Approximate values from a learned model (not first-principles results):

With ML-r2SCAN+D3, we obtain for glassy Pt–As–Se (6 at.% Pt, 22 at.% As and 72 at.% Se) (remark: a learned potential made the glass) an energy of formation of 0.0 eV/atom.
Calculations on glassy Ge–Si–Te–Se (12 at.% Ge, 18 at.% Si, 44 at.% Te and 26 at.% Se) with ML-r2SCAN+D3 (remark: a learned potential made the glass) yield an energy of formation of -0.1 eV/atom.
With ML-r2SCAN+D3, we obtain for amorphous As15Ge16Se69 (remark: a learned potential made the glass) an energy of formation of -0.1 eV/atom.
Calculations on glassy SrSiScOx (Sr:Si:Sc = 43:39:18) with ML-r2SCAN meta-GGA (remark: a learned potential made the glass) yield an energy of formation of -3.3 eV/atom.
With ML-r2SCAN meta-GGA, we obtain for glassy AlLaTaSiOx (Al:La:Ta:Si = 54:24:12:10) (remark: a learned potential made the glass) an energy of formation of -3.3 eV/atom.
Calculations on glassy TaSiYOx (Ta:Si:Y = 44:35:21) with ML-r2SCAN meta-GGA (remark: a learned potential made the glass) yield an energy of formation of -3.1 eV/atom.
With ML-r2SCAN meta-GGA, we obtain for glassy SrSiAlOx (Sr:Si:Al = 65:19:16) (remark: a learned potential made the glass) an energy of formation of -3.1 eV/atom.
With ML-r2SCAN+D3, we obtain for glassy Ga–Ge–As–Te (5 at.% Ga, 11 at.% Ge, 45 at.% As and 39 at.% Te) (remark: a learned potential made the glass) an energy of formation of 0.1 eV/atom.
With ML-r2SCAN meta-GGA, we obtain for amorphous Sr35Ti34Si31 oxynitride with 37% N (remark: a learned potential made the glass) an energy of formation of -2.4 eV/atom.
With ML-r2SCAN meta-GGA, we obtain for glassy Si-Y-Ta-O-N (cation ratio Si:Y:Ta = 71:16:13, N/(N+O) = 0.27) (remark: a learned potential made the glass) an energy of formation of -2.5 eV/atom.
With ML-r2SCAN+D3, we obtain for glassy Ge–Si–Te–S (64 at.% Ge, 13 at.% Si, 19 at.% Te and 4 at.% S) (remark: a learned potential made the glass) an energy of formation of 0.0 eV/atom.
With ML-r2SCAN+D3, we obtain for amorphous Ge20Si28Se52 (remark: a learned potential made the glass) an energy of formation of -0.2 eV/atom.
Calculations on glassy As–Sb–Te (15 at.% As, 65 at.% Sb and 20 at.% Te) with ML-r2SCAN+D3 (remark: a learned potential made the glass) yield an energy of formation of 0.0 eV/atom.
Calculations on glassy Ga–Se–S (15 at.% Ga, 77 at.% Se and 8 at.% S) with ML-r2SCAN+D3 (remark: a learned potential made the glass) yield an energy of formation of -0.1 eV/atom.
With ML-r2SCAN meta-GGA, we obtain for glassy silicon aluminum oxide (Al/(Si+Al) = 0.16) (remark: a learned potential made the glass) an energy of formation of -2.9 eV/atom.
Calculations on glassy Al-Si-La-O-N (cation ratio Al:Si:La = 49:44:7, N/(N+O) = 0.14) with ML-r2SCAN meta-GGA (remark: a learned potential made the glass) yield an energy of formation of -2.8 eV/atom.
With ML-r2SCAN meta-GGA, we obtain for glassy silicon titanium oxide (Ti/(Si+Ti) = 0.34) (remark: a learned potential made the glass) an energy of formation of -2.9 eV/atom.
Calculations on glassy La-Si-O-N (cation ratio La:Si = 64:36, N/(N+O) = 0.35) with ML-r2SCAN meta-GGA (remark: a learned potential made the glass) yield an energy of formation of -2.7 eV/atom.
With ML-r2SCAN meta-GGA, we obtain for glassy Ta-Si-Ti-O-N (cation ratio Ta:Si:Ti = 48:46:6, N/(N+O) = 0.26) (remark: a learned potential made the glass) an energy of formation of -2.4 eV/atom.
Calculations on glassy Si-Sc-Al-O-N (cation ratio Si:Sc:Al = 86:10:4, N/(N+O) = 0.09) with ML-r2SCAN meta-GGA (remark: a learned potential made the glass) yield an energy of formation of -2.8 eV/atom.
Calculations on glassy Ga–Ge–Sb–S (18 at.% Ga, 9 at.% Ge, 10 at.% Sb and 63 at.% S) with ML-r2SCAN+D3 (remark: a learned potential made the glass) yield an energy of formation of -0.4 eV/atom.
With ML-r2SCAN meta-GGA, we obtain for glassy Si-Al-Sc-O-N (cation ratio Si:Al:Sc = 81:12:7, N/(N+O) = 0.34) (remark: a learned potential made the glass) an energy of formation of -2.3 eV/atom.
With ML-r2SCAN+D3, we obtain for glassy As–Se (55 at.% As and 45 at.% Se) (remark: a learned potential made the glass) an energy of formation of 0.0 eV/atom.
Calculations on glassy AlSiTiOx (Al:Si:Ti = 55:30:15) with ML-r2SCAN meta-GGA (remark: a learned potential made the glass) yield an energy of formation of -3.1 eV/atom.
With ML-r2SCAN meta-GGA, we obtain for amorphous Ga52Se48 oxynitride with 8% N (remark: a learned potential made the glass) an energy of formation of -1.9 eV/atom.
Calculations on amorphous Ge36Se46Te18 with ML-r2SCAN+D3 (remark: a learned potential made the glass) yield an energy of formation of -0.1 eV/atom.
With ML-r2SCAN meta-GGA, we obtain for glassy Si-Sc-O-N (cation ratio Si:Sc = 87:13, N/(N+O) = 0.22) (remark: a learned potential made the glass) an energy of formation of -2.5 eV/atom.
Calculations on amorphous As79Al21 oxide with ML-r2SCAN meta-GGA (remark: a learned potential made the glass) yield an energy of formation of -2.1 eV/atom.
With ML-r2SCAN meta-GGA, we obtain for glassy AlSiScOx (Al:Si:Sc = 56:30:14) (remark: a learned potential made the glass) an energy of formation of -3.1 eV/atom.
Calculations on glassy Al-Si-Sr-O-N (cation ratio Al:Si:Sr = 48:36:16, N/(N+O) = 0.37) with ML-r2SCAN meta-GGA (remark: a learned potential made the glass) yield an energy of formation of -2.4 eV/atom.
Calculations on amorphous Y73Si27 oxynitride with 17% N with ML-r2SCAN meta-GGA (remark: a learned potential made the glass) yield an energy of formation of -3.2 eV/atom.
Calculations on glassy silicon magnesium aluminum oxide (Mg/(Si+Mg+Al) = 0.12, Al/(Si+Mg+Al) = 0.07) with ML-r2SCAN meta-GGA (remark: a learned potential made the glass) yield an energy of formation of -2.9 eV/atom.